Machine-learning estimates for known or invented materials

With ML-r2SCAN+rVV10 with HSE06 band edges, we obtain for monolayer MoSe2 on WSi2(110) (remark: this method failed a lab check) a Schottky barrier Φ_n of 0.6 eV.